Please note that all values here are machine-learned estimates of the indicated method's results, not actual calculations or measurements. Some random noise has been added.

When the Au(001)/rutile-type OsO2(110) boundary decorated with a sheet density of 7.5e14 S atoms per cm² (remark: this method has passed no lab check, and failed one on pairs that react) is treated with ML-estimated r2SCAN+rVV10, the interfacial work of separation (both surfaces relaxed, impurity retained by the one that binds it more strongly) is about 1.0 J/m2.
The entry for anti-rutile-type Ti2N(101) covered first with Cl at an areal density of 4.4 nm^-2 and then with Bi(0001) (remark: not checked against measurements) records the ML-estimated r2SCAN relaxed work of separation (cost per unit area of detaching the film, with the impurity on the more favourable face) as 0.02 J/m².
In the case of Au(111) on rock salt-type KCl(001) with 7.7e14 atoms/cm² of O trapped beneath the film (remark: this method failed a lab check: a work of adhesion's change between two substrates), the interfacial work of separation from ML-estimated r2SCAN+rVV10 is 0.26 J/m².
Property: relaxed work of separation (cost per unit area of detaching the film, with the impurity on the more favourable face); system: Ti(0001) on ZnF2(100) (rutile structure) with F at a coverage of 0.20 ML trapped beneath the film (remark: this method has passed no lab check, and failed one on pairs that react); ML-estimated r2SCAN+rVV10 value: 2.7 J/m².
For the TiAl(101)/Hf-ended SrHfO3(101) (orthorhombic perovskite structure) boundary decorated with 2.3 atoms/nm² of Cl (remark: not checked against measurements), the relaxed work of separation (cost per unit area of detaching the film, with the impurity on the more favourable face) at the ML-estimated r2SCAN level of theory is 0.2 J/m2.
